These calculated values have been blurred a little, so none is exact

{"compound": "ZB InP", "system": "oxygen–silicon complex (O_P–Si_In)", "method": "approximate hybrid DFT (HSE06)", "transition level ε(+2/0) measured from the VBM [eV]": 0.89}
{"compound": "Ge-I", "system": "hydrogen–oxygen complex (H_i–O_i)", "method": "approximate hybrid DFT (HSE06)", "remark": "at or just beyond a band edge in HSE06", "transition level ε(+1/−1) measured from the VBM [eV]": 0.54}
{"compound": "monoclinic ordered Hf0.5Zr0.5O2", "space_group": "Pc", "system": "strontium–vacancy complex (Sr_Hf–v_O), an ordered alloy", "method": "approximate hybrid DFT (HSE06)", "transition level ε(−2/−4) measured from the VBM [eV]": 5.6}
{"compound": "monoclinic ZrO2", "space_group": "P21/c", "system": "Cl on O's site next to a vacancy of O", "method": "approximate hybrid DFT (HSE06)", "transition level ε(+1/0) measured from the VBM [eV]": 4.58}
{"compound": "Cu2O", "space_group": "Pn-3m", "system": "Cl on O's site next to interstitial H", "method": "approximate hybrid DFT (HSE06)", "transition level ε(+2/+1) measured from the VBM [eV]": -0.17}
{"compound": "wurtzite ZnO", "space_group": "P6_3mc", "system": "copper–sodium complex (Cu_Zn–Na_Zn)", "method": "approximate hybrid DFT (HSE06)", "transition level ε(0/−1) measured from the VBM [eV]": 0.81}
{"compound": "romarchite (SnO)", "system": "indium–nitrogen complex (In_Sn–N_O)", "method": "approximate hybrid DFT (HSE06)", "transition level ε(0/−1) measured from the VBM [eV]": -0.05}
{"compound": "monoclinic HfO2", "space_group": "P2_1/c", "system": "sulfur–copper complex (S_O–Cu_i)", "method": "approximate hybrid DFT (HSE06)", "remark": "S_O–Cu_i(+6) may not be converged; a level of S_O–Cu_i may be missing", "transition level ε(+6/+4) measured from the VBM [eV]": 1.12}
{"compound": "2H-AlN", "system": "lithium–lithium complex (Li_Al–Li_Al)", "method": "approximate hybrid DFT (HSE06)", "remark": "Li_Al–Li_Al(-4) may not be converged; Li_Al–Li_Al can rearrange into a lower defect", "transition level ε(−3/−4) measured from the VBM [eV]": 3.82}
{"compound": "cubic Sc2O3", "space_group": "Ia-3", "system": "vacancy of O next to a vacancy of Sc", "method": "approximate hybrid DFT (HSE06)", "transition level ε(−2/−3) measured from the VBM [eV]": 5.47}
{"compound": "alpha-Al2O3", "system": "fluorine–zirconium complex (F_O–Zr_Al)", "method": "approximate hybrid DFT (HSE06)", "transition level ε(+2/+1) measured from the VBM [eV]": 5.79}
{"compound": "zinc-blende GaAs", "system": "gallium–tellurium complex (Ga_As–Te_As)", "method": "approximate hybrid DFT (HSE06)", "transition level ε(+1/0) measured from the VBM [eV]": 0.33}
{"compound": "c-BAs", "system": "arsenic–silicon complex (As_B–Si_B)", "method": "approximate hybrid DFT (HSE06)", "transition level ε(+3/+2) measured from the VBM [eV]": 0.25}
{"compound": "Si-I", "system": "gold–tellurium complex (Au_Si–Te_Si)", "method": "approximate hybrid DFT (HSE06)", "transition level ε(+1/0) measured from the VBM [eV]": 0.37}
{"compound": "bixbyite In2O3", "space_group": "Ia-3", "system": "N on O's site next to interstitial F", "method": "approximate hybrid DFT (HSE06)", "remark": "N_O–F_i(+3) can rearrange into a lower defect; N_O–F_i(+3) is lower with its parts further apart; N_O–F_i(+1) can rearrange into a lower defect; the host may rearrange around N_O–F_i(+1); N_O–F_i can rearrange into a lower defect", "transition level ε(+3/+1) measured from the VBM [eV]": 1.21}
{"compound": "α-quartz SiO2", "space_group": "P3_221", "system": "nitrogen–tin complex (N_O–Sn_Si)", "method": "approximate hybrid DFT (HSE06)", "transition level ε(+1/0) measured from the VBM [eV]": 1.34}
{"compound": "tetragonal ZrSiO4", "space_group": "I4_1/amd", "system": "phosphorus–yttrium complex (P_Si–Y_Zr)", "method": "approximate hybrid DFT (HSE06)", "transition level ε(0/−2) measured from the VBM [eV]": 5.89}
{"compound": "zinc-blende ZnS", "space_group": "F-43m", "system": "vacancy of S next to a vacancy of S", "method": "approximate hybrid DFT (HSE06)", "transition level ε(+2/0) measured from the VBM [eV]": 1.34}
{"compound": "rhombohedral perovskite LaAlO3", "system": "nitrogen–vacancy complex (N_O–v_Al)", "method": "approximate hybrid DFT (HSE06)", "remark": "N_O–v_Al(+5) may not be converged; the host may rearrange around N_O–v_Al(+4)", "transition level ε(+5/+4) measured from the VBM [eV]": 1.56}
{"compound": "wurtzite GaN", "space_group": "P63mc", "system": "P on N's site next to interstitial Ga", "method": "approximate hybrid DFT (HSE06)", "transition level ε(+3/+1) measured from the VBM [eV]": 1.91}
{"compound": "4H-SiC", "space_group": "P6_3mc", "system": "magnesium–scandium complex (Mg_Si–Sc_Si)", "method": "approximate hybrid DFT (HSE06)", "transition level ε(−1/−2) measured from the VBM [eV]": 0.84}